Estimated by a model fitted to DFT

film of P4/mmm SrNb₄O₆(001) on Fm3̄m PbS(100) by ML-estimated r²SCAN+rVV10 (remark: this method failed a lab check: work of separation) → ideal work of separation (W_sep) 1.2 J/m²